Estimates, from a fitted model

# ML-estimated point of fusion [K]; ML-estimated bulk modulus K [GPa]; ML-estimated Debye temperature Θ_D [kelvin]
Ti$_{3}$F$_{8}$: 1322 44.2 417
K$_{3}$SmBr$_{6}$: 938 13.3 142
Cr$_{2}$Sb: 1435 92 311
TaPt: 2592 263 302
Nd$_{5}$Pb$_{3}$I: 1765 54 176
Tl5NbO5: 872 26.7 140
Eu$_{0.335}$Sr$_{3.015}$Y$_{0.66}$Sb$_{3}$: 1699 39.6 210
TeSO$_{4}$ (space group Cc, no. 9): 726 36.8 277